Crystal	Symmetry	Case	Theory	Remark	Result
BaAgAuSiS4	C2	-	ML-r2SCAN and r2SCAN+rVV10	-	ε$_∞$ 5.89
Mo$_2$(PO$_4$)(P$_2$O$_7$)	C2	(10$\bar{1}$) face	ML-r2SCAN+U	-	E$_{vac}$ − E$_{VBM}$ 6.20 eV
Sb (0001) bonded to LaAlO$_3$ (11$\bar{2}$0)	-	-	ML-r2SCAN+rVV10 with HSE06 band edges	-	n-type Schottky barrier 2.03 eV
IrTe2 on β-Ga2O3(100)	-	-	ML-DFT (r2SCAN)	-	γ$_{int}$ 1.24 J/m^2
a-Be$_{0.8}$Si$_{0.2}$O$_{1.2}$ on single-layer WSe$_2$	-	-	ML-r2SCAN with hybrid band edges	a learned potential made the glass; this method failed a lab check	electron barrier height 2.64 eV
Co2WAl	Fm-3m	(211) surface	ML-DFT (r2SCAN)	-	E$_{vac}$ − E$_F$ 4.42 eV
TiRh4Au7	P-3m1	-	ML-DFT (r2SCAN)	-	elastic shear modulus 42.8 GPa
Be4Nb2In2CuB4O17	P-1	-	ML-hybrid DFT (HSE06)	-	ε$_∞$ 3.95
ScFe$_6$Ag$_4$	R$\bar{3}$m	Fe–Ag antisite pair, charge: 0	ML-DFT (r2SCAN)	-	site-exchange energy for two neighboring atoms 0.33 eV
SiGa(110)	Pm$\bar{3}$m	-	ML-DFT (r2SCAN)	-	E$_{vac}$ − E$_F$ 4.48 eV
V$_2$BeGe$_3$(101)	C222$_1$	-	ML-DFT (r2SCAN)	-	E$_{vac}$ − E$_F$ 4.46 eV
Tl$_3$Sb$_2$Cl$_9$	P$\bar{3}$m1	substitutional S on the Cl site (S$_{Cl}$)	ML-r2SCAN+rVV10 with HSE06 band edges	further charges may be stable	acceptor level (0/1−) above E$_v$ 0.52 eV
indium-selenium-sulfur glass (12 at.% In, 84 at.% Se and 4 at.% S)	-	-	ML-r2SCAN+rVV10	a learned potential made the glass	dens. 4.54 g/cm3
BaPt$_4$Al$_4$	I4/m	-	ML-DFT (r2SCAN)	-	elastic shear modulus 37.6 GPa
Y$_2$ScRhAl$_3$Si$_2$	Amm2	-	ML-DFT (r2SCAN)	-	bare plasma frequency ω$_{pl}$ 2.75 eV
In$_2$TiN$_2$	R3m	-	ML-DFT (r2SCAN)	-	B$_0$ 88 GPa